Estimated by a model fitted to DFT

ML-predicted hybrid DFT (HSE06) run on ZnSe (zinc selenide), Zr substitutional on Zn adjacent to a Zn vacancy finished: association energy (neutral pair from neutral constituents, positive if bound) = 4.14 eV
surrogate hybrid DFT (HSE06) run on InGaZnO4 (P2/m), Ge on Zn's site next to Sn on In's site, an ordered alloy finished: association energy (Ge_Zn•• + Sn_In• ⇌ (Ge_Zn-Sn_In)•••, positive if bound) = -0.66 eV
ML-predicted hybrid DFT (HSE06) run on alpha-quartz silica, Sr substitutional on Si adjacent to a native O interstitial (remark: shallow levels aren't counted) finished: (+/0) defect level above the top of the valence band = 1.4 eV
ML-DFT (r2SCAN) run on Al2O3 (aluminum oxide) (R-3c), Zn diffusing interstitially, corundum, net charge 0 finished: migration barrier = 1.52 eV
ML-predicted hybrid DFT (HSE06) run on wurtzite AlN (P63mc), Sn on Al's site next to interstitial Na (remark: shallow levels aren't counted) finished: acceptor ionization energy (0/−) = 5.42 eV
surrogate hybrid DFT (HSE06) run on monoclinic hafnia, Y substitutional on Hf adjacent to a Hf vacancy finished: association energy (Y_Hf′ + V_Hf′′′′ ⇌ (Y_Hf-V_Hf)′′′′′, positive if bound) = -0.62 eV
ML-hybrid DFT (HSE06) run on 4H-silicon carbide (P6_3mc), F substitutional on C adjacent to a Ga substitutional on C finished: association energy (neutral pair from neutral constituents, positive if bound) = 3.31 eV
ML-predicted hybrid DFT (HSE06) run on hexagonal lanthana (P-3m1), Al substitutional on La adjacent to a Mo substitutional on La finished: association energy (Al_La× + Mo_La•• ⇌ (Al_La-Mo_La)••, positive if bound) = 0.39 eV
estimated hybrid DFT (HSE06) run on zinc-blende ZnS, B substitutional on Zn adjacent to a Mo substitutional on Zn finished: association energy (B_Zn• + Mo_Zn• ⇌ (B_Zn-Mo_Zn)••, positive if bound) = -0.16 eV
ML-hybrid DFT (HSE06) run on β-gallium(III) oxide, F interstitial adjacent to the vanadium interstitial (remark: shallow levels aren't counted) finished: (+/0) defect level above the top of the valence band = 3.58 eV
ML-predicted hybrid DFT (HSE06) run on InP (indium phosphide), Te substitutional on P adjacent to an In vacancy finished: association energy (Te_P• + V_In× ⇌ (Te_P-V_In)•, positive if bound) = 0.8 eV
ML-DFT (r2SCAN) run on ZnTe (F-43m), F migration by the vacancy mechanism, zinc-blende, on Te's site, paired with a vacancy of Te, charge +1 finished: migration barrier = 1.94 eV
surrogate hybrid DFT (HSE06) run on 2H-MoS2 (P63/mmc), C on S's site next to interstitial Cu finished: association energy (Fermi energy at mid-gap, positive if bound) = 1.5 eV
surrogate hybrid DFT (HSE06) run on bixbyite In2O3 (Ia-3), Na on In's site next to interstitial O (remark: shallow levels aren't counted) finished: (−/2−) defect level above the top of the valence band = 2.21 eV
estimated hybrid DFT (HSE06) run on h-BN (P63/mmc), Cl on N's site next to K on B's site finished: association energy (neutral pair from neutral constituents, positive if bound) = 7.19 eV
ML-hybrid DFT (HSE06) run on 2H-WS2 (P63/mmc), Re on W's site next to Se on S's site finished: association energy (Fermi energy at mid-gap, positive if bound) = -0.11 eV